Machine-learning estimates, not calculations

- 4H-SiC, Ga_C-Mg_Si complex: estimated HSE06 energy gain upon Ga_C(+1) + Mg_Si(+1) → Ga_C–Mg_Si(+2) 2.12 eV
- cuprite Cu2O, interstitial Co atoms in charge state +1: ML-estimated r2SCAN diffusion barrier 0.66 eV